Calculated results with some random noise added

{"compound": "BeO", "system": "F(i) [-1], wurtzite", "method": "approximate HSE06", "activation energy for migration (within the (0 0 1) plane) [eV]": 0.41}
{"compound": "BN", "system": "-1 state of interstitial Br, zinc-blende", "method": "approximate r2SCAN", "kinetic barrier to long-range diffusion (in all three dimensions) [eV]": 3.86}